Formula; Theory; Remark; W_sep (unrelaxed) [J/m2]
largely disordered Sc deposited on a-ZrO₂; ML-DFT (r2SCAN); a learned potential made the glass; 5.31